Surrogate-model predictions

R-3m Bi3Se4(0001)/Fm-3m LiF(100) stack | estimated r2SCAN+rVV10 (remark: this method failed a lab check: work of separation) | ideal work of separation: 0.17 J/m²
P63/mcm Hf5Si3(10-10)/Ibam Ti6Ge5(010) stack | estimated r2SCAN+rVV10 | ideal work of separation: 4.79 J/m²
Fm-3m Ag(110)/C2/c CaAl4O7(110) stack | estimated r2SCAN+rVV10 (remark: this method failed a lab check: work of separation) | ideal work of separation: 1.08 J/m²
Fm-3m Co2MnGe(110)/Cmce CoGe2(111) stack | estimated r2SCAN+rVV10 | ideal work of separation: 2.96 J/m²